Estimated by a model fitted to DFT

Cu3Au(111) on HfO2(100) (polar orthorhombic hafnia structure) by surrogate r2SCAN+rVV10 (remark: this method failed a lab check: a work of adhesion's change between two substrates) => work of separation (WoS) 0.86 J/m2
Pb(001) on YAlO3(100) (orthorhombic perovskite structure) by surrogate r2SCAN+rVV10 (remark: this method failed a lab check: a work of adhesion's change between two substrates) => work of separation (WoS) 0.56 J/m2
Dy(10-11)/MgAg(110) junction by surrogate r2SCAN+rVV10 => work of interfacial separation 1.94 J/m2
Fm-3m LaMg3(100) on F-43m BN(110) by surrogate r2SCAN+rVV10 (remark: this method failed a lab check: work of separation) => work of interfacial separation 1.32 J/m2
Zn(0001) on YTaO4(010) (M′-fergusonite structure) by surrogate r2SCAN+rVV10 (remark: this method failed a lab check: a work of adhesion's change between two substrates) => work of separation (WoS) 0.48 J/m2
TaB2(10-11)/Mo3B2(201) junction by surrogate r2SCAN+rVV10 => work of interfacial separation 4.4 J/m2
Li(110) on Ta-terminated tungsten carbide-structured TaN(10−12) by surrogate r2SCAN+rVV10 (remark: this method has passed no lab check, and failed one on pairs that react) => work of separation (WoS) 2.22 J/m2
P63/mmc PdTe(10-10) on Im-3m Na(110) by surrogate r2SCAN+rVV10 => work of interfacial separation 1.45 J/m2
Na3P(0001)/c-BN(110) junction by surrogate r2SCAN+rVV10 => work of interfacial separation 0.69 J/m2
YRh2(100)/Cd2GeAs4(001) junction by surrogate r2SCAN+rVV10 (remark: this method failed a lab check: work of separation) => work of interfacial separation 2.69 J/m2
HoHg(111)/trigonal La2O3(0001) junction by surrogate r2SCAN+rVV10 (remark: this method failed a lab check: work of separation) => work of interfacial separation 1.44 J/m2
Ir2Si(100)/Ru(10-11) junction by surrogate r2SCAN+rVV10 => work of interfacial separation 4.84 J/m2